Surrogate-model predictions

ML-predicted r2SCAN gives Sc_int^+3 in 3C-SiC a migration barrier of 2.87 eV.
ML-predicted HSE06 predicts that the nearest-neighbour pair of substitutional Ge on the Ti site and substitutional Ge on the Ti site in anatase TiO2 has a binding energy (positive if they attract) (Ge_Ti(0) + Ge_Ti(0) → Ge_Ti–Ge_Ti(0)) of 0.07 eV.
ML-HSE06 gives one Be atom in place of a host In atom in the first coordination shell of Hf on the In sublattice in bixbyite In2O3 (remark: shallow levels aren't counted) a transition level for +1/0 relative to the VBM of 0.82 eV.
estimated HSE06 gives the nearest-neighbour pair of an interstitial Be atom and Na at an interstitial site in baddeleyite-type HfO2 (remark: shallow levels aren't counted) a ε(+3/+1) − E_V of 4.08 eV.
ML-HSE06 predicts that a nearest-neighbor pair of interstitial Li and As replacing a C atom in C (Fd-3m) has a binding energy evaluated at the conduction band's bottom of 3.06 eV.
estimated HSE06 predicts that As replacing an O atom paired with a W atom occupying a Hf site in Hf0.5Zr0.5O2 in hafnia's polar orthorhombic form, with Hf and Zr in alternate (001) planes (remark: shallow levels aren't counted) has a thermodynamic +7/+5 level above the valence band of 1.46 eV.
ML-HSE06 gives interstitial Be next to interstitial N in wurtzite GaN (remark: shallow levels aren't counted) a transition level above valence band (+2/+1) of 0.95 eV.
ML-estimated HSE06 gives the Al_Ga-As_Ga pair in zinc-blende GaAs a pair binding energy at total charge +2 of -0.01 eV.